Predictions of a model fitted to DFT for possibly hypothetical materials (not simulated directly):

- 37In2O3·23.3TiO2·20.5ZnO·19.2SnO2 glass: ML-r2SCAN+rVV10 (remark: a learned potential made the glass) mean coordination of the cations 5.5
- Si0.88Zn0.12O1.414N0.31 glass: ML-r2SCAN+rVV10 (remark: a learned potential made the glass) mean coordination of the cations 4.0
- 34.9Al2O3·45TiO2·20.2Nb2O5 glass: ML-r2SCAN+rVV10 (remark: a learned potential made the glass) mean coordination of the cations 5.2
- amorphous Hf69Mn25Al6 oxynitride with 22% N: ML-r2SCAN+rVV10 (remark: a learned potential made the glass) mean coordination of the cations 5.7
- 82.4ZnO·17.6Al2O3 glass: ML-r2SCAN+rVV10 (remark: a learned potential made the glass) mean coordination of the cations 4.2
- 90.5Ta2O5·9.5CaO glass: ML-r2SCAN+rVV10 (remark: a learned potential made the glass) mean coordination of the cations 5.7
- 52SnO2·39GeO2·9ZrO2 glass: ML-r2SCAN+rVV10 (remark: a learned potential made the glass) mean coordination of the cations 5.4
- 30.4Nb2O5·33.3HfO2·14.5La2O3·21.7TiO2 glass: ML-r2SCAN+rVV10 (remark: a learned potential made the glass) mean coordination of the cations 6.2
- 47HfO2·27TiO2·26SiO2 glass: ML-r2SCAN+rVV10 (remark: a learned potential made the glass) mean coordination of the cations 5.4
- 72.5HfO2·9.9Nb2O5·17.6TeO2 glass: ML-r2SCAN+rVV10 (remark: a learned potential made the glass) mean coordination of the cations 5.9
- amorphous Ir70Si30 oxide: ML-r2SCAN+rVV10 (remark: a learned potential made the glass) mean coordination of the cations 4.7
- 63HfO2·28.3SiO2·8.7Ta2O5 glass: ML-r2SCAN+rVV10 (remark: a learned potential made the glass) mean coordination of the cations 5.6
- 54.1TiO2·25.8B2O3·20.1CaO glass: ML-r2SCAN+rVV10 (remark: a learned potential made the glass) mean coordination of the cations 4.8
- 47.2Al2O3·15.4Ta2O5·17.9TiO2·19.5SiO2 glass: ML-r2SCAN+rVV10 (remark: a learned potential made the glass) mean coordination of the cations 4.8
- Si0.63Al0.2Zr0.09B0.08O1.447N0.276 glass: ML-r2SCAN+rVV10 (remark: a learned potential made the glass) mean coordination of the cations 4.1
- 60SiO2·31MgO·9BaO glass: ML-r2SCAN+rVV10 (remark: a learned potential made the glass) mean coordination of the cations 4.5